These calculated values have been blurred a little, so none is exact

The V_Al defect immediately neighbouring the O vacancy in θ-Al2O3 was studied in approximate HSE06, where its ε(-1/-2) referenced to the valence band edge equals 4.85 eV. A La_Hf substitution next to the oxygen vacancy in m-HfO2 was studied in approximate HSE06 (remark: at or just beyond a band edge in HSE06), where its (-2/-3) level measured from the valence band maximum equals 6.46 eV. Interstitial O paired with interstitial O in HfZrO4 (Pc) (an ordered alloy) was studied in approximate HSE06, where its binding energy (positive if they attract) (O_i(0) + O_i(0) → O_i–O_i(0)) equals -0.04 eV. Magnesium in place of one aluminum atom beside calcium substituting for aluminum in w-AlN was studied in approximate HSE06, where its distance of the -1/-2 level below the conduction band equals 3.89 eV. Within approximate HSE06, a nearest-neighbor pair of a N atom occupying a C site and a Cl_C substitution in 4H-SiC (P63mc) is found to have a binding energy associated with Cl_C(+2) + N_C(+1) → Cl_C–N_C(+3) of -0.77 eV.